Estimated by a model fitted to DFT

{"formula": "monoclinic ZrO2", "sg": "P21/c", "case": "substitutional Si on the Zr sublattice next to Zr at an O site", "xc": "ML-HSE06", "neutral binding energy [eV]": 2.57}
{"formula": "α-quartz SiO2", "case": "B_Si-Y_Si complex", "xc": "ML-predicted HSE06", "energy lowering upon pairing, B_Si(0) + Y_Si(0) → B_Si–Y_Si(0) [eV]": 1.8}
{"formula": "zinc-blende GaAs", "case": "Mo in place of one Ga atom next to a K atom at an interstitial site", "xc": "ML-HSE06", "complex binding energy with E_F at mid-gap [eV]": 0.13}
{"formula": "polar orthorhombic HfO2", "case": "nearest-neighbor pair of a manganese interstitial and a F_i interstitial", "xc": "surrogate HSE06", "binding energy (Fermi level at mid-gap) [eV]": 0.47}
{"formula": "silicon", "case": "interstitial C next to interstitial Cl", "xc": "surrogate HSE06", "association energy for C_i(0) + Cl_i(+1) → C_i–Cl_i(+1) [eV]": 1.6}
{"formula": "wurtzite AlN", "sg": "P63mc", "case": "interstitial Na beside B in place of one Al atom", "xc": "ML-HSE06", "binding energy (positive if they attract) (B_Al(0) + Na_i(+1) → B_Al–Na_i(+1)) [eV]": 0.46}
{"formula": "theta-Al2O3", "case": "interstitial K atom directly beside the S_O substitutional defect", "xc": "ML-estimated HSE06", "binding energy at E_F = the conduction band's bottom [eV]": 0.55}
{"formula": "wurtzite GaN", "case": "nearest-neighbour configuration of a single Sn atom replacing Ga and P occupying one N site", "xc": "ML-HSE06", "binding energy (positive if they attract) (Fermi level at the valence band's top) [eV]": -0.23}
{"formula": "ZnTe", "sg": "F-43m", "case": "1NN complex of one Li atom in place of a host Zn atom with the Sn-on-Zn substitution", "xc": "ML-predicted HSE06", "binding energy for E_F pinned at mid-gap [eV]": 0.36}
{"formula": "rutile SnO2", "sg": "P42/mnm", "case": "nearest-neighbour pair of the Al_Sn substitutional defect and one Be atom in an interstitial position", "xc": "ML-HSE06", "complex binding energy, Al_Sn(-1) + Be_i(+2) → Al_Sn–Be_i(+1) [eV]": 1.45}
{"formula": "wurtzite ZnO", "case": "extra, interstitial H atom next to a Ni_i interstitial", "xc": "estimated HSE06", "fixed-charge binding energy (q = +2) [eV]": -0.42}
{"formula": "rhombohedral LaAlO3", "sg": "R-3c", "case": "extra H atom between lattice sites and B at a site normally held by Al on neighbouring sites", "xc": "ML-predicted HSE06", "energy gain upon B_Al(0) + H_i(-1) → B_Al–H_i(-1) [eV]": 0.68}
{"formula": "fluorite CaF2", "case": "Sb_Ca-Ca_i complex", "xc": "estimated HSE06", "defect-pair binding energy for Sb_Ca(+1) + Ca_i(+2) → Sb_Ca–Ca_i(+3) [eV]": -0.71}
{"formula": "beta-Ga2O3", "sg": "C2/m", "case": "first-neighbour pair formed by a single Ca atom replacing Ga and Mg substituting for Ga", "xc": "ML-estimated HSE06", "binding energy (positive if they attract) (between neutral defects) [eV]": 0.55}
{"formula": "zinc-blende BAs", "case": "S at a site normally held by As paired with Ge substituting for B at nearest-neighbour distance", "xc": "ML-predicted HSE06", "reaction energy gain for Ge_B(+1) + S_As(+1) → Ge_B–S_As(+2) [eV]": -0.54}
{"formula": "C", "sg": "Fd-3m", "case": "Ga substituting for C paired with a Be atom at an interstitial site", "xc": "ML-estimated HSE06", "fixed-charge binding energy (q = -1) [eV]": 0.24}
{"formula": "hexagonal La2O3", "case": "interstitial Cr atom next to the Mn-on-La substitution", "xc": "surrogate HSE06", "binding energy of the +5 complex [eV]": 0.31}
{"formula": "germanium", "case": "extra C atom between lattice sites as a nearest neighbour of one O atom in an interstitial position", "xc": "ML-HSE06", "neutral complex dissociation energy [eV]": 1.26}
{"formula": "4H-SiC", "case": "Br occupying one C site and S at a site normally held by C on neighbouring sites", "xc": "ML-HSE06", "complex binding energy for total charge +1 [eV]": 0.72}
{"formula": "bixbyite Y2O3", "case": "nearest-neighbor pair of a manganese interstitial and substitutional silicon on the yttrium sublattice", "xc": "ML-estimated HSE06", "reaction energy gain for Si_Y(-1) + Mn_i(0) → Si_Y–Mn_i(-1) [eV]": 1.44}
{"formula": "bulk 2H-WS2", "case": "vacant S site next to a single Sn atom replacing W", "xc": "ML-estimated HSE06", "energy released by the reaction Sn_W(0) + v_S(0) → Sn_W–v_S(0) [eV]": 0.73}
{"formula": "HfZrO4", "sg": "Pc", "case": "Hf vacancy next to a Mn interstitial, an ordered alloy", "xc": "ML-HSE06", "binding energy of the pair in charge state -1 [eV]": 5.08}
{"formula": "α-SnO", "case": "Br on O's site next to interstitial Cl", "xc": "ML-predicted HSE06", "binding energy of the +2 complex [eV]": -0.15}
{"formula": "CuAu-I ordered InGaAs2", "sg": "P-4m2", "case": "nearest-neighbour pair of the Ca_In substitutional defect and the La-on-Ga substitution, an ordered alloy", "xc": "estimated HSE06", "binding energy (positive if they attract) (between neutral defects) [eV]": 0.05}